# Predictions of a model fitted to DFT for known or invented materials

Formula & Space group & Case & Theory & Remark & Result \\
\hline
amorphous Si42La42Mg8Sc8 oxide & - & - & an ML model of a learned potential & - & density 4.47 g/cm³ \\
Bi(0001) on a Si$_2$N$_2$O(110) substrate & - & - & ML-r²SCAN+rVV10 with HSE06 band edges & - & electron barrier 4.19 eV \\
CuAsSe & #198 & - & ML-r2SCAN & - & energy of formation -0.10 eV/atom \\
junction between Ca$_{0.5}$Pb$_{0.5}$GeO$_3$ and YSc$_{0.5}$Ga$_{0.5}$O$_3$, pseudomorphic on SrTiO$_3$(001) & - & - & an ML model of a dielectric-dependent hybrid + spin-orbit coupling & this method failed a lab check & hole barrier from the first layer into the second 0.98 eV \\
a-Sm$_{0.9}$Mg$_{0.1}$O$_{1.45}$/SiGe$_3$ gate stack & - & - & ML-r²SCAN with hybrid band edges & a learned potential made the glass; this method failed a lab check; 4f levels left out & electron barrier 2.14 eV \\
BaSi$_2$In$_5$ & #71 & (010)-oriented surface & ML-RPBE & - & adsorption energy of H by RPBE 0.07 eV \\
Ba$_3$SrNp$_2$N$_2$O$_6$ & #1 & - & ML-r2SCAN & without LO-TO splitting & top optical phonon 698 cm-1 \\
SiC$_6$As$_2$H$_{18}$Cl$_4$ & #14 & (100)-oriented surface & ML-r²SCAN+rVV10 & - & surface energy 0.11 J/m2 \\
1L BiOBr/Sn(100) & - & - & ML-r²SCAN+rVV10 with HSE06 band edges & this method failed a lab check & electron barrier -0.33 eV \\
CdZnTe2 & R3m & Pt on Te's site & ML-HSE06 & further charges may be stable & transition level above valence band (0/-1) 0.74 eV \\
YSi2IrWO10 & Fmm2 & - & ML-r²SCAN+rVV10 & without LO-TO splitting & top optical phonon 1032 cm-1 \\
Na$_7$SbS$_2$ & #139 & - & ML-HSE06+D3 & - & estimated band gap 1.36 eV \\
junction between BiScO$_3$ and LaLuO$_3$, pseudomorphic on Ba$_{0.5}$Pb$_{0.5}$Zr$_{0.5}$Sn$_{0.5}$O$_3$(001) & - & - & an ML model of a dielectric-dependent hybrid + spin-orbit coupling & this method failed a lab check & hole barrier from the first layer into the second 0.32 eV \\
Dy$_2$HgRu$_3$ & #123 & - & ML-r2SCAN & - & phonon-limited resistivity at 300 K 18.3 μΩ cm \\
CaLa2Te3Se3O20 & C2/c & - & ML-r2SCAN & without LO-TO splitting & top optical phonon 927 cm-1 \\
a-Al$_{12}$Ge$_{26}$Te$_{62}$ & - & - & ML-r²SCAN+rVV10 & a learned potential made the glass & density 5.18 g/cm³ \\